These calculated values have been blurred a little, so none is exact

HfZrO4 (Pc), nearest-neighbor pair of a vacancy on the Hf site and Si substituting for Hf, an ordered alloy
functional: approximate HSE06
remark: the host may rearrange around Si_Hf–v_Hf(-1); the host may rearrange around v_Hf(-1); v_Hf can rearrange into a lower defect
binding energy (positive if they attract) (Si_Hf(0) + v_Hf(-1) → Si_Hf–v_Hf(-1)): 0.51 eV

β-Ga2O3, nearest-neighbour configuration of Si at a site normally held by Ga and substitutional N on the O site
functional: approximate HSE06
remark: the host may rearrange around N_O–Si_Ga(+6); N_O–Si_Ga(+6) may not be converged
binding energy for N_O(+4) + Si_Ga(+1) + h⁺ → N_O–Si_Ga(+6): -1.45 eV